According to ML-HSE06, the point defect P_Si in Na₂ZnSiSe₄ (space group No. 82) (remark: further charges may be stable) has a donor level (0/+1) above E_v of 2.07 eV.
According to ML-r2SCAN+rVV10 with HSE06 band edges, F4̄3m AlAs(110) contacted by Pmmn CuTe(001) (remark: this method failed a lab check) has an n-type Schottky barrier of 1.09 eV.
At the ML-r²SCAN level, crystalline ZrTi on amorphous ZrO2 with 2 O/nm² between them (remark: a learned potential made the glass) shows an unrelaxed work of separation of 4.47 J/m2.
At the ML-r2SCAN+rVV10 level, ZnSbCl₇ (space group No. 155) shows an electron effective mass m* of 1.16 mₑ.
At the ML model of a dielectric-dependent hybrid + SOC level, β-Al1.5In0.25Ga0.25O3/β-Al0.5In0.25Ga1.25O3 on β-In0.25Ga1.75O3(010) (remark: this method failed a lab check) shows a conduction band offset (β-Al₀.₅In₀.₂₅Ga₁.₂₅O₃ relative to β-Al₁.₅In₀.₂₅Ga₀.₂₅O₃) of -0.70 eV.
According to an ML model of the study of adsorption in HSE06+D4 (starting from r2SCAN's structures), Cu₂CdSnSeS₃(010) surface (space group No. 8) has an OH adsorption energy (HSE06+D4) of 0.74 eV.
According to ML-r2SCAN+rVV10, a film of P2₁/m Pt₆Si₅(001) on Pm3̄m SrTiO₃(110) (remark: this method failed a lab check) has a separation work of 1.69 J/m2.
According to ML-r²SCAN, Bi₂MgO₆ (space group No. 150) has an effective mass of a hole (m*_h) of 6.8 mₑ.